# Properties predicted by machine learning (not calculations)

Formula & Space group & Case & Theory & Remark & Result \\
\hline
film of Pd(111) on corundum-structured Al2O3(0001) & - & - & ML-r2SCAN+rVV10 with HSE06 band edges & - & barrier height ΦBn 5.82 eV \\
CoSi2–InP(110) interface & - & - & ML-DFT-r2SCAN & - & interface energy 1.49 J/m2 \\
Fe2GeF6 & P-31m & - & ML-DFT-r2SCAN & - & modulus of elasticity in shear 22.8 GPa \\
TiB2 on AlN(000-1) & - & - & ML-r2SCAN with HSE06 band edges & this method failed a lab check & barrier height ΦBn 0.62 eV \\
Li6CuB4O10 & P1 & O-site vacancy (V_O) & ML-DD-RSH-CAM & further charges may be stable & (+/0) donor level above the valence band 4.59 eV \\
Sc2Ir5Ga4 & P2/m & - & ML-DFT-r2SCAN & - & intraband plasma frequency 4.18 eV \\
SrN2O6(110)/ZrSi2(010) & - & - & ML-r2SCAN+rVV10 & this method failed a lab check & work of separation (WoS) 2.20 J/m2 \\
KLuTe2 & R-3m & - & ML-DFT-HSE06 & - & static k value 11.3 \\
amorphous Si66Sc24Al10 oxide & - & - & ML-r2SCAN+rVV10 & a learned potential made the glass & ΔE_form -3.16 eV atom⁻¹ \\
GaCrSbO6 & P42nm & - & ML-DFT-HSE06 & - & ε_inf 5.18 \\
ordered GaSb0.125P0.875 & F-43m & - & ML-r2SCAN+rVV10 & - & effective mass of electrons 0.270 m0 \\
Ag2CdSiS4 & Pmn21 & Ag on Cd's site & ML-DD-RSH-CAM & further charges may be stable & (0/-) acceptor level above the valence band 0.46 eV \\
Sr21B6N20 & P2 & neutral N-site vacancy (V_N), at the N-rich extreme & ML-DFT-r2SCAN & - & energy of formation 0.35 eV \\
BaBiHf7O16 & P1 & - & ML-DFT-HSE06 & - & formation energy -3.31 eV atom⁻¹ \\
Al3VZn15FeSi5 & P4/mmm & - & ML-DFT-r2SCAN & - & intraband plasma frequency 3.11 eV \\
Ca(111) on Al-ended Ti2AlC(0001) (211 MAX structure) & - & - & ML-r2SCAN+rVV10 & this method failed a lab check & interfacial cleavage energy 1.68 J/m2 \\
ordered ZnGeAs0.5P1.5 & C2 & Er-for-Zn substitution (Er_Zn) & ML-r2SCAN with HSE06 band edges & further charges may be stable; 4f levels left out & (0/-) acceptor level above the valence band 1.75 eV \\
YPt2–BeTe(110) interface & - & - & ML-DFT-r2SCAN & - & interface energy 0.22 J/m2 \\
Pd4Pt4Sb & I4/mmm & (301) facet & ML-r2SCAN+rVV10 & - & E_vac − EF 5.31 eV \\
melt-quenched amorphous (Ta2O5)0.319(TiO2)0.319(TeO2)0.292(La2O3)0.069 & - & - & ML-r2SCAN+rVV10 & a learned potential made the glass & density (d) 6.36 g/cm3 \\
junction between AlAsP (6.25% P) and SiGe (78.125% Ge), strained to Si0.5Ge0.5 (110) & - & - & ML-HSE06 with spin–orbit coupling & this method failed a lab check & valence band step from Si0.21875Ge0.78125 to AlAs0.9375P0.0625 -1.06 eV \\
a-HfSiO4–largely disordered Zr3Ni interface, with 2 interfacial O atoms per nm² & - & - & ML-DFT-r2SCAN & a learned potential made the glass; this method failed a lab check & effective work function 3.90 eV \\
C13H15N2O5VCl & P-1 & - & ML-r2SCAN+rVV10 & - & hole effective mass 19.7 m0 \\
melt-quenched amorphous Ge14Sb86 (at.%) & - & - & ML-DFT-HSE06 & a learned potential made the glass & estimated band gap Eg excluding band-tail states 1.26 eV \\